# Machine-learning estimates for possibly hypothetical materials (not simulated directly)

| Compound | Symmetry | Method | Result |
|---|---|---|---|
| Ag2CuSiO4 | P2/m | ML-r2SCAN+U | effective hole mass 1.92 m₀ |
| TlNbB2O6 | Pna2_1, #33 | ML-r2SCAN | effective hole mass 3.5 m₀ |
| KInBrCl | P4mm, #99 | ML-r2SCAN+rVV10 | effective hole mass 0.34 m₀ |
| Na2LaAcS4 | P2_1/c, #14 | ML-r2SCAN+rVV10 | effective hole mass 1.73 m₀ |
| TlTa4Sb11O32 | P1, #1 | ML-r2SCAN | effective hole mass 5.2 m₀ |
| Lu3Sc5O12 | Ia-3d | ML-r2SCAN, averaged at 300 K, over all directions | average hole effective mass 3.3 m₀ |
| Ta2AsS10 | P2_12_12, #18 | ML-HSE06 with spin-orbit coupling where it matters, averaged at 300 K | HSE06 mean hole effective mass m_h* 2.92 m₀ |
| YZn3Cd4Ga4P5S7 | C222, #21 | ML-HSE06 with spin-orbit coupling where it matters, averaged at 300 K, over all directions | HSE06 mean hole effective mass m_h* 0.62 m₀ |
| Sr3ZrTi2O9 | P-3m1, #164 | ML-r2SCAN | effective hole mass 1.99 m₀ |
| LiCaTiF6 | Cc, #9 | ML-r2SCAN+U | effective hole mass 39 m₀ |
| KGe3P3 | C2/m, #12 | ML-r2SCAN+rVV10 | effective hole mass 0.77 m₀ |
| Ag5BiO4 | P2_1/c, #14 | ML-r2SCAN | effective hole mass 2.51 m₀ |